formula & space group & system & theory & remark & result \\
\hline
LaY5Al6 & P213 & - & ML-DFT (r2SCAN) & - & predicted bandgap 0.00 eV \\
Pt$_{3}$Si (110)/P (010) stack & - & - & ML-r2SCAN+rVV10 with HSE06 band edges & this method failed a lab check & electron injection barrier 0.22 eV \\
Mg$_{2}$SSe & R3m, #160 & - & ML-r2SCAN+rVV10 & - & predicted bandgap 3.37 eV \\
PtKRb & P6$_{3}$/mmc, #194 & - & ML-DFT (r2SCAN) & - & ion-clamped dielectric constant (r²SCAN) 6.47 \\
Rh$_{2}$SrO$_{4}$(10$\bar{2}$) surface & P2$_{1}$/m, #11 & from the bulk band edges & ML-DFT (r2SCAN) & - & valence band maximum below the vacuum level 3.92 eV \\
In0.8125Al0.1875P/Zn0.625Mg0.375Se on GaAs(110) & - & - & ML-HSE06 + SOC & this method failed a lab check & CBO (Zn$_{0.625}$Mg$_{0.375}$Se relative to In$_{0.8125}$Al$_{0.1875}$P) 0.09 eV \\
NpP & Fm$\bar{3}$m, #225 & - & ML-DFT-PBEsol & - & electron-phonon resistivity at 300 K 23.9 μΩ-cm \\
Ta$_{3}$TeBr$_{4}$Cl$_{3}$ & P3m1, #156 & - & ML-r2SCAN+rVV10 & - & m$_{h}$ 9.3 m₀ \\